ML estimates for known or invented materials (not first-principles results):

With ML-r2SCAN+U, we obtain for SnCa17Sr9O27 in R3m (calculated at 300 K) an isotopically pure lattice thermal conductivity of 4.1 W/(m K).
With ML-r2SCAN, we obtain for Sr8Hf3NbSb3O24 in R3m (at 300 K) an isotopically pure lattice thermal conductivity of 2.05 W/(m K).
Calculations on TaBiSrBaO6 in Pc (calculated at 300 K) with ML-r2SCAN yield an isotopically pure lattice thermal conductivity of 1.39 W/(m K).
With ML-r2SCAN, we obtain for MoTa3Lu2Gd3O18 in P-1 (calculated at 300 K) an isotopically pure lattice thermal conductivity of 2.33 W/(m K).